Approximate values from a learned model (not calculations)

Crystal, Space group, Method, Result
Ti8Na3B18, "P-6m2, No. 187", ML-r2SCAN+rVV10, magnetic moment 0.000 μ_B/atom
ZrK2I4Cl2, "C2/m, No. 12", ML-DFT (r2SCAN), electronic band gap at the r2SCAN level without SOC 2.01 eV